Estimated by a model fitted to DFT

Ga1 N1 [P63mc], migration of the Re_Ga–v_Ga pair, wurtzite, -1 charge state by ML-HSE => migration barrier 2.89 eV
Al1 As1 [F-43m], interstitial Nb (Nb_i) diffusion, zinc-blende, +2 charge state by estimated r²SCAN => migration barrier 2.01 eV
Cd1 Te1 [F-43m], migration of the N_Te–v_Te pair, zinc-blende, +1 charge state by estimated HSE => migration barrier 1.47 eV
C1 Si1 [F-43m], interstitial W (W_i) diffusion, 3C, +4 charge state by ML-estimated r²SCAN => migration barrier 2.7 eV